Crystal  Space group  Method  Incompressibility [GPa]
orthorhombic YTaCo3CuSn2  #25  ML-DFT (r2SCAN)  131
K2Au2Sr4Ag4Po3Te9  P1  ML-r2SCAN+rVV10  33.6
hexagonal Mg2Ni3As  #194  ML-DFT (r2SCAN)  128
Ti2ZnSi2AsRh15  I4mm  ML-DFT (r2SCAN)  247
triclinic LiHf2Sc5VIn4  #2  ML-DFT (r2SCAN)  74
tetragonal La2HfC3  #129  ML-DFT (r2SCAN)  109
monoclinic Li6Cd3Ga14Ag8Hg9Te40  #4  ML-DFT (r2SCAN)  37.7
orthorhombic LiBa3Zr5Ta3O21  #36  ML-DFT (r2SCAN)  147